crystal	symmetry	functional	n
BaNiC2	Amm2, No. 38	ML-HSE06	3.06
SrI2	R-3m	ML-HSE06	1.83
Na2P3	Fmmm, No. 69	ML-r2SCAN	2.63
Rb2Zr3OF12	R-3m, No. 166	ML-HSE06	1.546